1. GaH₁₀C₈O₁₂ (P1̄, no. 2): ML-r2SCAN+U+rVV10 mean electron effective mass 6 electron masses
2. SrBr₂ (Pnma, no. 62): ML-DFT-HSE06 electronic permittivity 3.2
3. amorphous phosphorus silicon lanthanum oxide (Si/(P+Si+La) = 0.29, La/(P+Si+La) = 0.23): ML-r2SCAN+rVV10 (remark: a learned potential made the glass) Young's modulus 56 GPa
4. NiTe₂/single-layer MoS₂: ML-r2SCAN+rVV10 with HSE06 band edges (remark: this method failed a lab check) electron barrier 0.5 eV